# Values estimated by a neural network for materials that may not exist

BaZr(PO4)2 in C2/m; ML-r²SCAN; clamped-ion dielectric permittivity ε(∞) 2.88
Mn3Y2Si3O12 in #230; ML-HSE06, on the structure from r²SCAN+U; clamped-ion dielectric permittivity ε(∞) 3.32
Cr2GeO4 in Fddd; ML-r²SCAN+U and HSE06; clamped-ion dielectric permittivity ε(∞) 4.10
SrTiMnAsP2S12 in #7; ML-HSE06; clamped-ion dielectric permittivity ε(∞) 5.94
Bi2SO5 in #7; ML-HSE06; clamped-ion dielectric permittivity ε(∞) 4.70
PrNdAlGaO6 in #12; ML-r²SCAN; clamped-ion dielectric permittivity ε(∞) 4.29
MgCd3TeS3 in #156; ML-r²SCAN; clamped-ion dielectric permittivity ε(∞) 5.62
Bi2S3 in P1; ML-HSE06; clamped-ion dielectric permittivity ε(∞) 9.8
C23H29O4P in #52; ML-r²SCAN; clamped-ion dielectric permittivity ε(∞) 2.61
C12H18O2 in #2; ML-HSE06; clamped-ion dielectric permittivity ε(∞) 2.63
manganese metavanadate in #12; ML-HSE06; clamped-ion dielectric permittivity ε(∞) 5.42
Li2Cd2Br3N3 in #146; ML-r²SCAN; r2SCAN electronic dielectric constant 3.41
Ca2ZrTi2CdO9 in #8; ML-HSE06; clamped-ion dielectric permittivity ε(∞) 4.68
TiTl2Cr5O15 in #2; ML-r²SCAN; r2SCAN electronic dielectric constant 5.43
ZnScInSe4 in #14; ML-r²SCAN; r2SCAN electronic dielectric constant 7.48
SrCoCr2O8 in #12; ML-HSE06; clamped-ion dielectric permittivity ε(∞) 3.83
Ag2HgSiSe2S2 in #5; ML-r²SCAN; clamped-ion dielectric permittivity ε(∞) 7.61
Pb3Mn3(UO6)(TaO4)2 in P321; ML-HSE06; clamped-ion dielectric permittivity ε(∞) 4.49
Cu2LuO5 in #2; ML-r²SCAN+U and HSE06; clamped-ion dielectric permittivity ε(∞) 8.1
KBiGeS4 in P21/c; ML-r²SCAN; clamped-ion dielectric permittivity ε(∞) 5.89
ScInSO6 in #163; ML-r²SCAN; clamped-ion dielectric permittivity ε(∞) 4.02
Si6Ge4Se15 in #155; ML-r²SCAN; r2SCAN electronic dielectric constant 6.76
iron aluminate in #141; ML-HSE06; clamped-ion dielectric permittivity ε(∞) 3.36
Be5TiN4 in #51; ML-r²SCAN; clamped-ion dielectric permittivity ε(∞) 6.92